Formula & Space group & System & Theory & Median mean free path of heat-carrying phonons [nm] \\
\hline
AgMgInSe$_3$ & P-1, No. 2 & T/K = 300 & ML-r2SCAN+rVV10 & 13.5 \\
Zn$_3$SeO$_4$F$_4$ & R-3, No. 148 & T/K = 300 & ML-r2SCAN+rVV10 & 18.6 \\
LaSm$_3$Y$_3$ScS$_{12}$ & Pca2$_1$, No. 29 & T/K = 300 & ML-r2SCAN & 15.7 \\
Li2MoO4 & R-3 & at 300 K & ML-r2SCAN & 42 \\
Ag$_{18}$Bi$_5$WSe$_{18}$ & P1, No. 1 & T/K = 300 & ML-r2SCAN & 11.3 \\
CsH$_2$AuO$_2$ & Pnnm, No. 58 & T/K = 300 & ML-r2SCAN & 6.2 \\
BaSr3S4 & P4/mmm & at 300 K & ML-r2SCAN+rVV10 & 50 \\
MgMn$_2$NiP$_4$O$_{16}$ & C2/m, No. 12 & T/K = 300 & ML-r2SCAN+U & 19.4 \\